Surrogate-model predictions

With ML-HSE06 hybrid DFT, we obtain for Ge on Si's site next to interstitial vanadium (V, which isn't a vacancy) in 4H-SiC (space group P63mc) (remark: shallow levels aren't counted) a transition level above valence band (+1/0) of 2.31 eV. With surrogate HSE06, we obtain for a hydrogen atom at an interstitial site beside an iron atom at an interstitial site in wurtzite AlN (space group P63mc) a complex binding energy for total charge 0 of 1.22 eV. Calculations on La on Zr's site next to interstitial C in HfZrO4 (space group Pc) (an ordered alloy) with estimated HSE06 yield a Fermi-level-dependent binding energy at mid-gap of 1.02 eV. With ML-estimated HSE06, we obtain for the La_Zn-Sc_Zn complex in sphalerite (ZnS) a binding energy when E_F lies at mid-gap of -0.25 eV. Calculations on beryllium on the silicon site next to hafnium on the silicon site in orthorhombic Si2N2O with estimated HSE06 yield a fixed-charge binding energy for Be_Si(0) + Hf_Si(0) → Be_Si–Hf_Si(0) of 0.81 eV. With estimated r2SCAN, we obtain for the Na_Co-V_Co pair in CoSi2 (fluorite-type) a migration barrier of 2.95 eV. With ML-estimated HSE06, we obtain for a Na interstitial beside a N atom occupying an O site in β-Ga2O3 (space group C2/m) a pair binding energy (N_O(0) + Na_i(+1) → N_O–Na_i(+1)) of -0.02 eV. Calculations on an In atom occupying a B site paired with Mo on the B site in bulk hexagonal BN with estimated HSE06 yield a complex binding energy with E_F at the valence band's top of 0.15 eV. With ML-estimated r2SCAN, we obtain for Si-site Re with an adjacent Si vacancy in TiSi2 (space group Fddd) (C54) a long-range migration barrier of 1.86 eV. Calculations on Ag on Zn's site next to a vacancy of Zn in wurtzite ZnO (space group P63mc) with estimated HSE06 yield a binding energy when E_F lies at mid-gap of 0.43 eV. With surrogate HSE06, we obtain for aluminum in place of one zirconium atom next to germanium on the silicon site in zircon-type ZrSiO4 (remark: shallow levels aren't counted) a transition level above valence band (+1/0) of 0.42 eV. With surrogate HSE06, we obtain for Sr on Al's site next to interstitial O in α-Al2O3 (remark: shallow levels aren't counted) a (+1/0) level measured from the valence band maximum of 1 eV. With ML-predicted HSE06, we obtain for the Ag_In-Br_O pair in bixbyite In2O3 (remark: shallow levels aren't counted) a E(+3/+1) − E_VBM of 0.48 eV. Calculations on a Li_Sr substitution beside an As atom occupying a Ti site in tetragonal SrTiO3 with ML-HSE06 yield a binding energy (positive if they attract) (As_Ti(+1) + Li_Sr(0) → As_Ti–Li_Sr(+1)) of 0.09 eV. With surrogate r2SCAN, we obtain for the +2 state of Se(Te) diffusing via V(Te) in CdTe (space group F-43m) (zinc-blende) a migration barrier of 1.19 eV. With surrogate HSE06, we obtain for the first-neighbour pair formed by Ti occupying one Mg site and an interstitial Cu atom in MgO (space group Fm-3m) a binding energy for E_F pinned at the conduction band's bottom of 0.73 eV. With ML-HSE06, we obtain for the C_N-W_Ga pair in wurtzite GaN (remark: shallow levels aren't counted) a +2/+1 thermodynamic level (from VBM) of 1.9 eV. Calculations on a nickel interstitial beside a nitrogen atom occupying an oxygen site in cuprite Cu2O with ML-HSE06 yield a defect-pair binding energy for N_O(0) + Ni_i(+1) → N_O–Ni_i(+1) of 1.17 eV. With ML-estimated HSE06 hybrid DFT, we obtain for an interstitial Cr atom paired with an interstitial vanadium atom in low quartz (SiO2) a binding energy of the complex (isolated defects minus complex) for Cr_i^× + vanadium_i′ ⇌ (Cr_i–vanadium_i)′ of 1.36 eV. Calculations on a complex of a niobium atom occupying a hafnium site and tungsten substituting for hafnium in monoclinic HfO2 (space group P21/c) with surrogate HSE06 yield a binding energy (positive if they attract) (Nb_Hf(+1) + W_Hf(+1) → Nb_Hf–W_Hf(+2)) of -0.11 eV. With ML-r2SCAN, we obtain for interstitially diffusing Pd [0] in SnO2 (space group P42/mnm) (rutile) a long-range migration barrier of 0.34 eV. With ML-HSE06, we obtain for Mo on In moving with a neighbouring V_In [-2] in InP (space group F-43m) (zinc-blende) a hopping barrier for long-range diffusion of 2.07 eV. With ML-estimated HSE06, we obtain for Zn replacing a W atom next to a W vacancy in 2H-WS2 (space group P63/mmc) (remark: shallow levels aren't counted) a ε(-2/-3) referenced to the valence band edge of 1.23 eV. Calculations on H_Ta with a neighbouring V_Ta in Ta (space group Im-3m) (bcc) with surrogate r2SCAN yield an energy barrier for diffusion (excluding formation) of 0.8 eV.